Estimates, from a fitted model

Columns: ML-estimated Debye temperature [kelvin]; ML-estimated formation enthalpy [eV/atom]; ML-estimated thermal conductivity k [W/mK]
Al4CoLaSi2: 471, -0.53, 20.2
Be5Ge2Lu: 530, -0.30, 22.4
Ba0.623Eu0.267Ir4P12: 386, -0.73, 7.3
Cs6In9Li: 133, -0.28, 0.58
As3Ni3P3SnSr4: 268, -0.9, 8.6
GeLiRh2: 400, -0.67, 95
K3O6SbZn2: 377, -1.8, 1.89
O12SeTb6: 414, -3.3, 2.62
Re0.71Mo0.29: 357, 0.03, 20.0
EuKAs: 194, -1.0, 1.64
LiCo2As2: 298, -0.40, 17.9
GeO4Pt2: 374, -1.0, 16.0
EuFe2Si2: 365, -0.51, 7.0
Ag6As5La2 (I4/mmm, No. 139): 221, -0.48, 4.96
Er0.4Ho0.6Mn6Sn6: 313, -0.21, 6.9
La2Ni12P7: 417, -0.8, 5.4
B2LuNNi2: 390, -0.77, 22.0
SrCu2As0.71Sb1.29: 233, -0.54, 15.3
B2CeTl3: 190, -0.17, 13.5
KYbS4: 238, -1.3, 1.64
DyFe4Ga8: 366, -0.32, 10.1
Au0.1Pd0.9Te2: 207, -0.29, 15.4
Zr2Ni0.35Fe0.65 (I4/mcm, No. 140): 243, -0.25, 7.9
HoRh6Sn6 (P6/mmm, No. 191): 316, -0.63, 13.0
Bi2Mg2O4Se2Y: 283, -2.0, 1.49
As6Au4Sn7: 187, -0.10, 12.7
CoZn3: 377, -0.12, 31.7
Li0.95K0.05CrTe2: 220, -0.70, 1.25
LiAsPd2: 219, -0.59, 22.8
Cr0.86Ru0.14: 533, 0.06, 14.4
As2Ni3O2 (C2/m, No. 12): 308, -0.77, 11.4
YNi2Se2Bi2O4: 253, -1.5, 2.01